Learned estimates of DFT results for materials that may not exist (not simulated directly)

Q: What does ML-r2SCAN with HSE06 band edges give for a nitrogen dopant on a sulfur site in La$_{2}$SnS$_{5}$ (lanthanum tin sulfide) (Pbam) (defect formation energy minimized over growth conditions) (remark: further charges may be stable)?
A: The defect formation energy ΔH$_{D}$,q (q = 0, E$_{F}$ = E$_{V}$) is 2.6 eV.

Task: estimate the ML-r2SCAN with HSE06 band edges result for an arsenic vacancy in CdZnGe$_{2}$As$_{4}$ (I$\bar{4}$) (defect formation energy minimized over growth conditions) (remark: further charges may be stable).
Answer: defect formation energy ΔH$_{D}$,q (q = 0, E$_{F}$ = E$_{V}$) 1.9 eV

Task: estimate the ML-r2SCAN with HSE06 band edges result for an arsenic dopant on a germanium site in sodium metagermanate (Cmc2$_{1}$) (defect formation energy minimized over growth conditions) (remark: further charges may be stable).
Answer: defect formation energy ΔH$_{D}$,q (q = 0, E$_{F}$ = E$_{V}$) 1.3 eV

Q: What does ML-r2SCAN with HSE06 band edges give for a germanium vacancy in GeTi$_{3}$O$_{8}$ (P$\bar{1}$) (defect formation energy minimized over growth conditions) (remark: further charges may be stable)?
A: The defect formation energy ΔH$_{D}$,q (q = 0, E$_{F}$ = E$_{V}$) is 5.9 eV.

Q: What does ML-r2SCAN with HSE06 band edges give for Li on Zn's site in Zn2GeSiP4 (I-4) (in the growth that favours it most) (remark: further charges may be stable)?
A: The defect formation energy ΔH$_{D}$,q (q = 0, E$_{F}$ = E$_{V}$) is 1.3 eV.

Task: estimate the ML-r2SCAN with HSE06 band edges result for Y on Rh's site in Y3RhO6 (R-3) (in the growth that favours it most) (remark: further charges may be stable).
Answer: defect formation energy ΔH$_{D}$,q (q = 0, E$_{F}$ = E$_{V}$) 0.5 eV

Task: estimate the ML-r2SCAN with HSE06 band edges result for a selenium vacancy in Ag$_{6}$TaNbSe$_{8}$ (silver tantalum niobium selenide) (F$\bar{4}$3m) (defect formation energy minimized over growth conditions) (remark: further charges may be stable).
Answer: defect formation energy ΔH$_{D}$,q (q = 0, E$_{F}$ = E$_{V}$) 2.0 eV

Task: estimate the ML-r2SCAN+rVV10 with HSE06 band edges result for an oxygen dopant on an arsenic site in Ca$_{3}$As$_{14}$ (calcium arsenide) (P2$_{1}$/c) (defect formation energy minimized over growth conditions) (remark: further charges may be stable).
Answer: defect formation energy ΔH$_{D}$,q (q = 0, E$_{F}$ = E$_{V}$) 2.3 eV